Machine-learning estimates, not calculations

Task: estimate the ML-HSE06 result for an empty Hf lattice site next to interstitial Cr in monoclinic HfO2 (remark: shallow levels aren't counted).
Answer: transition level above valence band (0/-1) 1.98 eV

Task: estimate the ML-HSE06 result for a complex of the P_Si substitutional defect and one I atom in place of a host N atom at nearest-neighbour separation in Si2N2O (Cmc21) (remark: shallow levels aren't counted).
Answer: +1/-1 level, VBM-referenced 4.35 eV